Estimates for ideal, clean interfaces

## Pm-3m MgPd(110) on P63/mmc GaS(0001)
ML-estimated r²SCAN+rVV10 results
remark: this method failed a lab check: work of separation
W_sep: 0.6 J/m²

## Y2SiO5 (11-1)/CaMg2Bi2 (0001)
ML-estimated r²SCAN+rVV10 results
W_sep: 1.16 J/m²

## Cu15Si4 (100)/cubic TaN (100)
ML-estimated r²SCAN+rVV10 results
W_sep: 2.13 J/m²

## TiRe (100)/IrO2 (110)
ML-estimated r²SCAN+rVV10 results
W_sep: 6.19 J/m²

## TiAlN2 (001) [rock salt (100)]/CdSnP2 (100)
ML-estimated r²SCAN+rVV10 results
remark: this method failed a lab check: work of separation
W_sep: 1.2 J/m²

## I4/mmm TaNi2(001) on P-3m1 MgCl2(0001)
ML-estimated r²SCAN+rVV10 results
remark: this method failed a lab check: work of separation
W_sep: 0.4 J/m²

## Li (100)/NiSb (10-11)
ML-estimated r²SCAN+rVV10 results
W_sep: 2.01 J/m²

## FeB (210)/Hf3Al3C5 (0001)
ML-estimated r²SCAN+rVV10 results
W_sep: 2.89 J/m²

## Fm-3m MgSe(100) on Fd-3m Si(111)
ML-estimated r²SCAN+rVV10 results
W_sep: 1.13 J/m²

## rhombohedral GeTe (11-20)/IrAs3 (110)
ML-estimated r²SCAN+rVV10 results
W_sep: 1.3 J/m²

## Pnma BaCO3(001) on R-3 CaSnO3(01-12)
ML-estimated r²SCAN+rVV10 results
W_sep: 1.01 J/m²

## PdTe2 (0001)/Re (10-10)
ML-estimated r²SCAN+rVV10 results
W_sep: 2.45 J/m²

## Cu(111) on Al-ended Ti2AlC(0001) (211 MAX structure)
ML-estimated r²SCAN+rVV10 results
remark: this method has passed no lab check, and failed one on pairs that react
W_sep: 3.21 J/m²

## Pd3Sn (110)/Nb2Se (100)
ML-estimated r²SCAN+rVV10 results
W_sep: 2.55 J/m²

## K2S (111)/AlGaN2 (010) [wurtzite (10-10)]
ML-estimated r²SCAN+rVV10 results
W_sep: 0.69 J/m²

## W5Si3 (101) (W5Si3 structure) with an Ag (111) overlayer
ML-estimated r²SCAN+rVV10 results
remark: this method has passed no lab check, and failed one on pairs that react
W_sep: 2.54 J/m²